AlGaAs2(001)–La2Sb interface by ML-r²SCAN => γ_int -1.17 J/m^2
Ti3AlC2 on GaAs(110) by ML-r²SCAN => γ_int -0.75 J/m^2
Ge(110)–RuO2 interface by ML-r²SCAN => γ_int -2.05 J/m^2
Ge(111)–V3Pt interface by ML-r²SCAN => γ_int 0.81 J/m^2
SrVO3 on Ge(111) by ML-r²SCAN => γ_int -0.10 J/m^2
β-Ga2O3(010)–LaGe interface by ML-r²SCAN => γ_int -1.66 J/m^2
Si(110)–NbCr2 interface by ML-r²SCAN => γ_int 0.40 J/m^2
ZnO(0001)–TaNi2Ga interface by ML-r²SCAN => γ_int 0.04 J/m^2
Si(001)–Pt3Sn interface, with segregated As by ML-r²SCAN => γ_int -0.82 J/m^2
diamond(001)–NiSb interface by ML-r²SCAN => γ_int 4.27 J/m^2
Ta on InAs(001) by ML-r²SCAN => γ_int 0.11 J/m^2
ZnS(001)–Sc3RuC4 interface by ML-r²SCAN => γ_int -0.90 J/m^2